ML estimates for known or invented materials (not simulated directly).

[ML-r2SCAN with HSE06's shift] amorphous Ta-Zr-O (cation ratio Ta:Zr = 93:7) (remark: a learned potential made the glass; this method failed a lab check): estimated E_Tauc = 4.67 eV
[ML-r2SCAN with HSE06's shift] amorphous Pd70Pb30 oxide (remark: a learned potential made the glass; this method failed a lab check): estimated E_Tauc = 3.06 eV
[ML-r2SCAN with HSE06's shift] amorphous Te-Ge-Sb (12 at.% Ge and 5 at.% Sb, balance Te) (remark: a learned potential made the glass; this method failed a lab check): estimated E_Tauc = 0.55 eV
[ML-r2SCAN with HSE06's shift] amorphous Si-Ti-Zr-O (cation ratio Si:Ti:Zr = 70:18:12) (remark: a learned potential made the glass; this method failed a lab check): estimated E_Tauc = 4.85 eV
[ML-r2SCAN with HSE06's shift] amorphous Si57B16Y14Al13 oxynitride with 43% N (remark: a learned potential made the glass; this method failed a lab check): estimated E_Tauc = 4.86 eV
[ML-r2SCAN with HSE06's shift] amorphous Te38Se62 (remark: a learned potential made the glass; this method failed a lab check): estimated E_Tauc = 0.86 eV
[ML-r2SCAN with HSE06's shift] amorphous Zr-S-Se (41 at.% S and 4 at.% Se, balance Zr) (remark: a learned potential made the glass; this method failed a lab check): estimated E_Tauc = 2.92 eV
[ML-r2SCAN with HSE06's shift] amorphous Al88N6Zr6 oxide (remark: a learned potential made the glass; this method failed a lab check): estimated E_Tauc = 5.36 eV
[ML-r2SCAN with HSE06's shift] amorphous Ti59Al41 oxide (remark: a learned potential made the glass; this method failed a lab check): estimated E_Tauc = 4.14 eV
[ML-r2SCAN with HSE06's shift] amorphous aluminum lanthanum calcium oxide (Al0.42La0.41Ca0.17O1.415) (remark: a learned potential made the glass; this method failed a lab check): estimated E_Tauc = 5.50 eV
[ML-r2SCAN with HSE06's shift] amorphous silicon aluminum tungsten oxide (Si0.65Al0.18W0.17O2.08) (remark: a learned potential made the glass; this method failed a lab check): estimated E_Tauc = 4.65 eV
[ML-r2SCAN with HSE06's shift] amorphous Te-Sc-In (19 at.% Sc and 7 at.% In, balance Te) (remark: a learned potential made the glass; this method failed a lab check): estimated E_Tauc = 0.92 eV
[ML-r2SCAN with HSE06's shift] amorphous Co83Mg17 oxide (remark: a learned potential made the glass; this method failed a lab check): estimated E_Tauc = 3.67 eV
[ML-r2SCAN with HSE06's shift] amorphous SiAlBON (23.2 at.% Si, 10.4 at.% Al, 7.9 at.% B, 28.1 at.% O and 30.4 at.% N) (remark: a learned potential made the glass; this method failed a lab check): estimated E_Tauc = 5.07 eV
[ML-r2SCAN with HSE06's shift] amorphous SiNbZrON (17 at.% Si, 15.2 at.% Nb, 4 at.% Zr, 31.9 at.% O and 31.9 at.% N) (remark: a learned potential made the glass; this method failed a lab check): estimated E_Tauc = 3.18 eV
[ML-r2SCAN with HSE06's shift] amorphous boron silicon lanthanum oxide (B0.44Si0.42La0.14O1.71) (remark: a learned potential made the glass; this method failed a lab check): estimated E_Tauc = 6.74 eV
[ML-r2SCAN with HSE06's shift] amorphous Ba48Ti41Zr11 oxide (remark: a learned potential made the glass; this method failed a lab check): estimated E_Tauc = 4.80 eV
[ML-r2SCAN with HSE06's shift] amorphous Ge21Sb13Se66 (remark: a learned potential made the glass; this method failed a lab check): estimated E_Tauc = 1.68 eV
[ML-r2SCAN with HSE06's shift] amorphous Se83Fe17 oxynitride with 78% N (remark: a learned potential made the glass; this method failed a lab check): estimated E_Tauc = 2.51 eV
[ML-r2SCAN with HSE06's shift] amorphous Hf63Zr20Mg17 oxide (remark: a learned potential made the glass; this method failed a lab check): estimated E_Tauc = 5.40 eV
[ML-r2SCAN with HSE06's shift] amorphous Te-S-Sb-Ge (29 at.% S, 25 at.% Sb and 12 at.% Ge, balance Te) (remark: a learned potential made the glass; this method failed a lab check): estimated E_Tauc = 0.97 eV
[ML-r2SCAN with HSE06's shift] amorphous lanthanum silicon titanium oxide (La0.4Si0.4Ti0.2O1.8) (remark: a learned potential made the glass; this method failed a lab check): estimated E_Tauc = 4.64 eV
[ML-r2SCAN with HSE06's shift] amorphous Hf89Al11 oxynitride with 26% N (remark: a learned potential made the glass; this method failed a lab check): estimated E_Tauc = 3.82 eV
[ML-r2SCAN with HSE06's shift] amorphous ZrScSiON (25.1 at.% Zr, 6.1 at.% Sc, 4.7 at.% Si, 55.2 at.% O and 9 at.% N) (remark: a learned potential made the glass; this method failed a lab check): estimated E_Tauc = 4.03 eV